ML estimates for known or invented materials (not first-principles results):

Compound  Symmetry  Case  Theory  Result
rhodium iridium phosphide (RhIrP)  Fm3̄m, #225  (1 0 0) surface  ML-RPBE  energy of nitrogen adsorption with the revised Perdew–Burke–Ernzerhof (RPBE) functional -0.3 eV
(0 1 0)-oriented intermetallic DyRhIn₂ surface  Cmcm, #63  -  an ML model of the study of adsorption in HSE06 (starting from r²SCAN's structures)  HSE06 adsorption energy of H -0.2 eV
(1 1 0)-oriented uranium trisilicide surface  Pm3̄m, #221  -  ML-r²SCAN  adsorption energy of OH calculated with the r²SCAN functional -1.4 eV
titanium silicide (Ti₂Si)  I4/mcm, #140  (1 0 1) surface  ML-BEEF-vdW, on RPBE's structures  BEEF-vdW hydrogen adsorption energy E_ads -0.9 eV
GdGaO3  Pnma  (121) surface  ML-RPBE  energy of hydrogen adsorption with the revised Perdew–Burke–Ernzerhof (RPBE) functional 0.2 eV
(1 1 1̄)-oriented intermetallic PdPtZn surface  Pm, #6  -  ML-r²SCAN  r2SCAN-calculated oxygen adsorption energy ΔE_O 1.1 eV
neodymium magnesium hafnium oxide (Nd₂MgHfO₆)  P2₁/c, #14  (0 1 0) surface  ML-r²SCAN  r2SCAN-calculated hydrogen adsorption energy ΔE_H 0.4 eV
(0 1 0)-oriented intermetallic Y₄FeSn surface  P1̄, #2  -  ML-r²SCAN  adsorption energy of CO calculated with the r²SCAN functional -2.9 eV
(0 0 1)-oriented Cu₅Se₅O₃ surface  P2₁, #4  -  ML-RPBE  energy of hydrogen adsorption with the revised Perdew–Burke–Ernzerhof (RPBE) functional -0.4 eV
chromium platinum germanide (CrPt₄Ge₂)  P1̄, #2  (1 1̄ 0) surface  an ML model of the study of adsorption in HSE06+D4 (starting from r²SCAN's structures)  ΔE_ads(CH₃) at the HSE06-D4 level 0.2 eV
(112̄0)-oriented Al₄CdAs₄O surface  R3m, #160  -  an ML model of the study of adsorption in HSE06+D4 (starting from r²SCAN+rVV10's structures)  oxygen adsorption energy E_ads at the HSE06-D4 level 0.1 eV
PtTe2  Pa-3  (100) surface  ML-r²SCAN  adsorption energy of COOH calculated with the r²SCAN functional -0.3 eV
(2 1 0)-oriented intermetallic CeZnSn surface  Pnma, #62  -  ML-RPBE  energy of nitrogen adsorption with the revised Perdew–Burke–Ernzerhof (RPBE) functional -1.0 eV
technetium nickel silicide (Tc₄NiSi)  P4/mcc, #124  (2 1 1) surface  ML-RPBE  energy of hydrogen adsorption with the revised Perdew–Burke–Ernzerhof (RPBE) functional -0.7 eV
(0 2 1)-oriented intermetallic Sc₃MgZn surface  Cmcm, #63  -  an ML model of the study of adsorption in HSE06 (starting from r²SCAN's structures)  HSE06 adsorption energy of H -1.1 eV
MgScAlS4  Imma  (211) surface  ML-RPBE  energy of nitrogen adsorption with the revised Perdew–Burke–Ernzerhof (RPBE) functional 1.4 eV
ZrSnTe3Se  P2/m  (201) surface  ML-RPBE  energy of carbon adsorption with the revised Perdew–Burke–Ernzerhof (RPBE) functional 4.1 eV
La2Cu2Zn  Cmmm  (151) surface  an ML model of the study of adsorption in HSE06+D4 (starting from r²SCAN's structures)  nitrogen adsorption energy E_ads at the HSE06-D4 level -1.8 eV
hafnium gallium germanide (Hf₂GaGe)  Pmma, #51  (1 1 1) surface  ML-RPBE  RPBE Ead(CO) -1.4 eV
thorium titanium carbide (Th₃TiC₄)  Pm3̄m, #221  (1 0 0) surface  an ML model of the study of adsorption in HSE06 (starting from r²SCAN's structures)  HSE06 adsorption energy of H -0.9 eV
(0 1 0)-oriented intermetallic YNbCo surface  Pbcm, #57  -  ML-RPBE  energy of chlorine adsorption with the revised Perdew–Burke–Ernzerhof (RPBE) functional -2.7 eV
lanthanum selenide (La₂₃Se₃₂)  P1, #1  (1 1 2̄) surface  ML-r²SCAN  r2SCAN-calculated hydrogen adsorption energy ΔE_H -0.7 eV
(2 1 0)-oriented intermetallic LaGa₉Zn₂ surface  I4₁/amd, #141  -  ML-RPBE  RPBE Ead(OH) -0.5 eV
scandium niobium molybdenum carbide (ScNb₂MoC₄)  P2₁/m, #11  (1 1 1̄) surface  an ML model of the study of adsorption in HSE06+D4 (starting from r²SCAN's structures)  hydrogen adsorption energy E_ads at the HSE06-D4 level -0.3 eV